Estimated by a model fitted to DFT

When hexagonal SrCuAs (10-10) on top of orthorhombic barium zinc fluoride (010) is calculated with ML-predicted r2SCAN+rVV10, the work of interfacial separation is 0.4 J/m2.
We ran ML-predicted r2SCAN+rVV10 on hexagonal magnesium (10-10) on top of orthorhombic distrontium silicide (100) (remark: this method failed a lab check: work of separation) and found that its work of interfacial separation is 0.9 J/m2.
We ran ML-predicted r2SCAN+rVV10 on α-Ti3SiC2 (0001) on top of tetragonal iron platinum (101) and found that its work of interfacial separation is 4.7 J/m2.
When full-Heusler Co2MnSn (111) on top of hexagonal scandium monotelluride (10-13) is calculated with ML-predicted r2SCAN+rVV10, the work of interfacial separation is 3 J/m2.
We ran ML-predicted r2SCAN+rVV10 on tetragonal pentamolybdenum trisilicide (110) on top of cubic titanium nickel tin (110) (remark: this method failed a lab check: work of separation) and found that its work of interfacial separation is 3.7 J/m2.
When tetragonal zinc germanium phosphide (100) on top of tetragonal copper zinc germanium sulfide (001) is calculated with ML-predicted r2SCAN+rVV10, the work of interfacial separation is 1.5 J/m2.
We ran ML-predicted r2SCAN+rVV10 on a Cu3Au (111) coating on indium oxide (0001) (corundum type) (remark: this method failed a lab check: a work of adhesion's change between two substrates) and found that its work of separation (WoS) is 2.2 J/m2.
When cubic TiW (100) [bcc (100)] on top of half-Heusler yttrium platinum antimonide (100) is calculated with ML-predicted r2SCAN+rVV10 (remark: this method failed a lab check: work of separation), the work of interfacial separation is 2.8 J/m2.
We ran ML-predicted r2SCAN+rVV10 on orthorhombic silicon diselenide (110) on top of rhombohedral cadmium cyanamide (01-12) and found that its work of interfacial separation is 0.3 J/m2.
When tetragonal titanium trialuminide (001) on top of rhombohedral arsenic (0001) is calculated with ML-predicted r2SCAN+rVV10, the work of interfacial separation is 1.9 J/m2.
When body-centered cubic molybdenum (110) on top of ε-Cu15Si4 (110) is calculated with ML-predicted r2SCAN+rVV10, the work of interfacial separation is 4.1 J/m2.
When orthorhombic dicalcium silicide (001) on top of tetragonal Zr3GeO8 (001) is calculated with ML-predicted r2SCAN+rVV10, the work of interfacial separation is 1.6 J/m2.
We ran ML-predicted r2SCAN+rVV10 on tetragonal chromium dioxide (100) on top of tetragonal scandium phosphate (100) (remark: this method failed a lab check: work of separation) and found that its work of interfacial separation is 0.7 J/m2.
We ran ML-predicted r2SCAN+rVV10 on cubic iron (100) on top of AlB2-type ytterbium disilicide (11-20) and found that its work of interfacial separation is 3.7 J/m2.
We ran ML-predicted r2SCAN+rVV10 on P6/mmm ThNi2(10-10) on P63/mmc MoTe2(0001) (remark: this method failed a lab check: work of separation) and found that its work of interfacial separation is 1.4 J/m2.
We ran ML-predicted r2SCAN+rVV10 on orthorhombic magnesium silicon nitride (100) on top of triclinic Te3SeO8 (001) and found that its work of interfacial separation is 1.1 J/m2.
We ran ML-predicted r2SCAN+rVV10 on monoclinic Pt5Se4 (001) on top of cubic barium selenide (100) (remark: this method failed a lab check: work of separation) and found that its work of interfacial separation is 0.7 J/m2.
We ran ML-predicted r2SCAN+rVV10 on cubic iron(II,III) oxide (111) on top of orthorhombic CaTi2O4 (010) and found that its work of interfacial separation is 2 J/m2.
When cubic praseodymium dihydride (110) on top of stannite-type silver zinc tin sulfide (001) is calculated with ML-predicted r2SCAN+rVV10 (remark: this method failed a lab check: work of separation), the work of interfacial separation is 1.5 J/m2.
When Fm-3m KH(100) on F-43m InAs(100) is calculated with ML-predicted r2SCAN+rVV10, the work of interfacial separation is 0.6 J/m2.
When P6/mmm LaCu2(10-11) on Fm-3m Au(100) is calculated with ML-predicted r2SCAN+rVV10, the work of interfacial separation is 2.7 J/m2.
When hexagonal ruthenium (10-11) on top of tetragonal pentaniobium trisilicide (100) is calculated with ML-predicted r2SCAN+rVV10, the work of interfacial separation is 5.1 J/m2.
We ran ML-predicted r2SCAN+rVV10 on CrB-type nickel monoboride (111) on top of tetragonal Cr5B3 (112) and found that its work of interfacial separation is 5 J/m2.
We ran ML-predicted r2SCAN+rVV10 on Au(001) on SrF2(110) (fluorite structure) (remark: this method failed a lab check: a work of adhesion's change between two substrates) and found that its work of separation (WoS) is 0.5 J/m2.
We ran ML-predicted r2SCAN+rVV10 on orthorhombic ZrPtGe (001) on top of tetragonal tin dioxide (110) (remark: this method failed a lab check: work of separation) and found that its work of interfacial separation is 2 J/m2.
We ran ML-predicted r2SCAN+rVV10 on rhombohedral RbTbS2 (10-11) on top of rhombohedral RbTmS2 (10-11) and found that its work of interfacial separation is 1 J/m2.
We ran ML-predicted r2SCAN+rVV10 on monoclinic magnesium metavanadate (10-1) on top of tetragonal SrAu2O4 (110) and found that its work of interfacial separation is 1 J/m2.
When Fm-3m NdTe(100) on P21/c NdS2(100) is calculated with ML-predicted r2SCAN+rVV10 (remark: this method failed a lab check: work of separation), the work of interfacial separation is 0.8 J/m2.
We ran ML-predicted r2SCAN+rVV10 on rhombohedral bismuth (0001) on top of cubic YPt3 (110) and found that its work of interfacial separation is 2.4 J/m2.
We ran ML-predicted r2SCAN+rVV10 on an AgMg (110) coating on W-terminated tungsten carbide-type tungsten carbide (0001) (remark: this method has passed no lab check, and failed one on pairs that react) and found that its work of separation (WoS) is 3.1 J/m2.
When body-centered cubic molybdenum (111) on top of cubic germanium (111) is calculated with ML-predicted r2SCAN+rVV10 (remark: this method failed a lab check: work of separation), the work of interfacial separation is 3.4 J/m2.
When Fm-3m Co2MnSn(100) on P4/nmm HfSiS(001) is calculated with ML-predicted r2SCAN+rVV10, the work of interfacial separation is 1.9 J/m2.